interface between MgPb and a-SiO2
functional: ML-DFT (r2SCAN)
remark: a learned potential made the glass
work of separation W_sep without relaxation: 0.53 J/m²

La2Ni4InAl (space group P-3m1, No. 164)
functional: ML-DFT (r2SCAN)
rigidity modulus: 31.4 GPa

Hf3Mg14Zn4B12Ir12 (space group P63/mmc, No. 194)
functional: ML-DFT (r2SCAN)
estimated band-gap energy: 0.00 eV

Zn2Cd3Ge2As3P3 (space group P212121, No. 19)
functional: ML-hybrid DFT (HSE06)
estimated band-gap energy: 0.99 eV

Al(100) [Fm-3m]/Cu3TaS4(110) [P-43m]
functional: ML-r2SCAN+rVV10 with HSE06 band edges
remark: this method failed a lab check
barrier height Φ_Bn: 1.17 eV

InP(110) contacted by Ti3Ga
functional: ML-r2SCAN with HSE06 band edges
remark: this method failed a lab check
barrier height Φ_Bn: 0.26 eV

Al8Fe7B4C5 (space group P63mc, No. 186)
functional: ML-DFT (r2SCAN)
bulk resistivity at room temperature: 70 micro-ohm cm

O7Hf(BF4)8 (space group P1), (100) surface
functional: ML-DFT (r2SCAN)
surface energy per unit area: 0.10 J/m²

K2ICl (space group R-3m, No. 166)
functional: ML-r2SCAN+rVV10
effective mass of electrons: 0.39 m₀

NiTeO3 (space group P21/m, No. 11)
functional: ML-DFT (r2SCAN)
ε_elec from r2SCAN: 4.84

Y6ReO12 (space group R-3, No. 148)
functional: ML-r2SCANh
estimated band-gap energy: 1.42 eV

MgIn6O16 (space group P2/m, No. 10)
functional: ML-r2SCAN+U and HSE06
high-frequency dielectric constant ε_∞: 3.58